Estimated by a model fitted to DFT

When a single F interstitial directly beside substitutional Se on the Si site in diamond cubic Si is calculated with surrogate HSE06, the binding energy at E_F = the valence band's top is 0.05 eV.

When the 1NN complex of As on the O sublattice with a single Mg atom replacing Ti in anatase TiO2 is calculated with ML-predicted HSE06, the pair binding energy (As_O(+3) + Mg_Ti(-2) → As_O–Mg_Ti(+1)) is 1.22 eV.

We ran ML-HSE06 on the P_Te-W_Zn pair in cubic ZnTe and found that its energy released by the reaction P_Te(-1) + W_Zn(0) → P_Te–W_Zn(-1) is 0.24 eV.

We ran surrogate HSE06 on the As_Ge-Ga_O pair in alpha-quartz GeO2 (space group P3121) and found that its binding energy of the complex formed via As_Ge(+1) + Ga_O(+1) → As_Ge–Ga_O(+2) is 1 eV.

When the Se-on-O substitution and a vacant Zr site on neighbouring sites in monoclinic ZrO2 (space group P21/c) is calculated with ML-predicted HSE06, the neutral binding energy is 4.41 eV.

We ran ML-predicted HSE06 on substitutional Ni on the Ge site in the first coordination shell of substitutional Mn on the Si site in zinc-blende SiGe (an ordered alloy) and found that its stabilization energy of the pair in Mn_Si(+1) + Ni_Ge(0) → Mn_Si–Ni_Ge(+1) is 0.72 eV.

We ran ML-predicted HSE06 on Cd substituting for Zr immediately neighbouring a single O vacancy in Hf0.5Zr0.5O2 in hafnia's polar orthorhombic form, with Hf and Zr in alternate (001) planes and found that its binding energy evaluated at the host's own trapped hole's level is 0.93 eV.

When the Ge_Ga-Ta_Ga complex in monoclinic Ga2O3 is calculated with ML-HSE06, the fixed-charge binding energy (q = +1) is 0.04 eV.

When the La_B substitutional defect with interstitial F as its nearest neighbour in bulk hexagonal BN is calculated with ML-estimated HSE06, the neutral-state association energy is 3.16 eV.

We ran estimated HSE06 on the nearest-neighbour configuration of the Si-on-C substitution and the C monovacancy in 4H-SiC and found that its binding energy, neutral complex from neutral partners is 1.21 eV.

When a complex of Ag in place of one Ga atom and P at a N site in wurtzite GaN (space group P63mc) is calculated with surrogate HSE06, the charge-conserving binding energy for Ag_Ga(+1) + P_N(+1) + h⁺ → Ag_Ga–P_N(+3) is 2.34 eV.

When an interstitial vanadium atom neighboring an interstitial vanadium atom in cubic boron monoarsenide (space group #216) is calculated with ML-predicted HSE06, the E_bind (neutral defects, > 0 is attractive) is 1.33 eV.

We ran estimated HSE06 on Sc on Al's site next to Sr on La's site in rhombohedral LaAlO3 and found that its neutral-state association energy is 0.13 eV.

When a complex of aluminum in place of one lanthanum atom and carbon replacing an oxygen atom in hexagonal La2O3 is calculated with estimated HSE06, the neutral-state association energy is 1 eV.

When a nearest-neighbor pair of a C_i interstitial and Ba substituting for Hf in monoclinic HfO2 (space group P21/c) is calculated with ML-predicted HSE06, the binding energy associated with Ba_Hf(0) + C_i(+4) → Ba_Hf–C_i(+4) is 0.68 eV.

When Te substituting for N paired with one Be atom in an interstitial position at nearest-neighbour distance in wurtzite AlN is calculated with ML-estimated HSE06, the binding energy (positive if they attract) (Te_N(+1) + Be_i(+2) → Te_N–Be_i(+3)) is -0.8 eV.